In place of calculations or measurements, all entries below give a machine-learned model's estimate of what the named method would yield. Some random noise has been added.

Based on ML-predicted r2SCAN, the interfacial work of separation for the Mg(0001)/Ti2N(111) (anti-rutile structure) junction incorporating 11.7 atoms/nm² of H (remark: not checked against measurements) is estimated at 1.3 J/m2.
For reference, the ML-predicted HSE06 overall cluster binding energy (all species neutral, positive when more stable than the fully separated parts) for a single N3BiV defect in Ge (Fd-3m) is 7.2 eV.
With the ML-predicted HSE06 functional, the binding energy for substitutional O on the Te site with Ag at an interstitial site as its nearest neighbour in zinc-blende ZnTe (remark: all defects neutral) works out to 0.2 eV.
With exchange and correlation described by ML-predicted HSE06, the pairing energy (isolated neutral defects minus neutral pair, positive if bound) for the 1NN complex of a vacancy left by a missing Hf atom with Br at a site normally held by O in Hf0.5Zr0.5O2 in hafnia's polar orthorhombic form, with Hf and Zr in alternate (001) planes is 6.3 eV.
For the Zr2Si/Ge(001) interface with Ga at a site normally held by Ge (remark: an idealized interface), the ML-predicted r2SCAN segregation energy is -0.51 eV.
The table lists the ML-predicted r2SCAN+rVV10 relaxed work of separation for the RuAl(110)/TiC(001) (rock salt structure) stack with 5.4e14 F atoms per square centimetre between the layers (remark: this method has passed no lab check, and failed one on pairs that react) as 0.94 J/m2.
ML-predicted r2SCAN+rVV10 puts the work of separation (relaxed, with the impurity staying on whichever surface gives the lower energy) for the interface between Li(110) and Nb-ended NbB2(0001) (aluminium diboride structure) containing a sheet density of 2.4e14 O atoms per cm² (remark: this method has passed no lab check, and failed one on pairs that react) at about 2.38 J/m2.
For the work of separation of an interface holding 6.8e14 Cl atoms per square centimetre between Au(001) and rutile-type ZnF2(110) (remark: not checked against measurements), ML-predicted r2SCAN yields 0.06 J/m².
ML-predicted r2SCAN puts the relaxed separation energy per unit area for an interface holding an amount of B equivalent to 0.20 ML between TiAl(101) and rhombohedral trifluoride-type AlF3(01-12) (remark: not checked against measurements) at 1.0 J/m2.
The ML-predicted HSE06 data give the pairing energy (isolated neutral defects minus neutral pair, positive if bound) for substitutional Y on the Zn site next to Br on the S sublattice in zinc-blende ZnS as 0.3 eV.
System: the Zr5Ge3 (Mn5Si3 type)/SiGe(110) interface with the As-on-Si substitution (remark: an idealized interface); functional: ML-predicted r2SCAN; interface segregation energy: about -1.3 eV.
Estimated neutral binding energy (referenced to the two isolated neutral defects, positive if pairing is favoured) for GaAs (F-43m) containing a single Co interstitial and the Bi-on-Ga substitution as nearest neighbours (ML-predicted HSE06): 0.8 eV.
